Surrogate-model predictions

Within ML-predicted r2SCAN+rVV10, Fm-3m Pt(110) on Pnma YF3(010) (remark: this method failed a lab check: work of separation) is found to have a work of separation of 0.46 J/m².
a B<sub>13</sub>C<sub>2</sub>(01-12)/monoclinic HZO(10-2) [ferroelectric hafnia (210)] stack was studied in ML-predicted r2SCAN+rVV10 (remark: this method failed a lab check: work of separation), where its work of separation equals 3.19 J/m².